compound, method, potential step due to the interface dipole [eV]
"Immm LiC(011) on Pca21 HfO2(100), fit 2", ML-r2SCAN+rVV10, -1.66
"Pnma Sb2Se3(100) on P63mc AlN(10-10), fit 2", ML-r2SCAN+rVV10, 0.05